{"formula": "Pb2O3", "sg": "R-3", "case": "at 300 K", "xc": "ML-r²SCAN+rVV10", "isotopically pure lattice thermal conductivity [W m⁻¹ K⁻¹]": 3.8}
{"formula": "Ag2Sb4O11", "sg": "R-3c", "xc": "ML-r²SCAN", "mean κ_lat at room temperature with no phonon–isotope scattering (r2SCAN phonon BTE) [W m⁻¹ K⁻¹]": 1.88}
{"formula": "BiSc3Se6", "sg": "P21/m", "xc": "ML-r²SCAN", "mean κ_lat at room temperature with no phonon–isotope scattering (r2SCAN phonon BTE) [W m⁻¹ K⁻¹]": 1.01}
{"formula": "Ba5Bi3F", "sg": "I4/mcm", "case": "temp. 300 K", "xc": "ML-r²SCAN+rVV10", "isotopically pure lattice thermal conductivity [W m⁻¹ K⁻¹]": 0.51}
{"formula": "Y2O2Te", "sg": "I4/mmm", "case": "at 300 K", "xc": "ML-r²SCAN", "isotopically pure lattice thermal conductivity [W m⁻¹ K⁻¹]": 6.5}
{"formula": "Ba3PCl3", "sg": "C2/m", "case": "temp. 300 K", "xc": "ML-r²SCAN+rVV10", "isotopically pure lattice thermal conductivity [W m⁻¹ K⁻¹]": 1.26}
{"formula": "ZnHfAs2", "sg": "P3m1", "xc": "ML-r²SCAN", "mean κ_lat at room temperature with no phonon–isotope scattering (r2SCAN phonon BTE) [W m⁻¹ K⁻¹]": 3.9}
{"formula": "Cs8Cu3AgH24Ir4", "sg": "P2_1", "case": "temp. 300 K", "xc": "ML-r²SCAN", "isotopically pure lattice thermal conductivity [W m⁻¹ K⁻¹]": 0.53}
{"formula": "ZnMnSe2", "sg": "I-42d", "case": "temperature: 300", "xc": "ML-r²SCAN+rVV10", "mean κ_lat at room temperature with no phonon–isotope scattering (r2SCAN phonon BTE) [W m⁻¹ K⁻¹]": 12.7}
{"formula": "Na2BeSiO4", "sg": "Pc", "case": "temp. 300 K", "xc": "ML-r²SCAN", "isotopically pure lattice thermal conductivity [W m⁻¹ K⁻¹]": 8.3}
{"formula": "Cu2InAlS4", "sg": "I-42m", "case": "temp. 300 K", "xc": "ML-r²SCAN", "isotopically pure lattice thermal conductivity [W m⁻¹ K⁻¹]": 6.9}
{"formula": "BaGa2O(BO3)2", "sg": "R32", "xc": "ML-r²SCAN", "mean κ_lat at room temperature with no phonon–isotope scattering (r2SCAN phonon BTE) [W m⁻¹ K⁻¹]": 1.43}
{"formula": "NiCdCr4Se8", "sg": "F-43m", "case": "temp. 300 K", "xc": "ML-r²SCAN", "isotopically pure lattice thermal conductivity [W m⁻¹ K⁻¹]": 6.8}
{"formula": "Mg3MoO2N2", "sg": "C2", "case": "at 300 K", "xc": "ML-r²SCAN", "isotopically pure lattice thermal conductivity [W m⁻¹ K⁻¹]": 19.7}
{"formula": "Ba3Si2", "sg": "P4_32_12", "case": "temperature: 300", "xc": "ML-r²SCAN", "mean κ_lat at room temperature with no phonon–isotope scattering (r2SCAN phonon BTE) [W m⁻¹ K⁻¹]": 0.96}
{"formula": "B2TeO6", "sg": "P2_1/c", "case": "temperature: 300", "xc": "ML-r²SCAN", "mean κ_lat at room temperature with no phonon–isotope scattering (r2SCAN phonon BTE) [W m⁻¹ K⁻¹]": 8.8}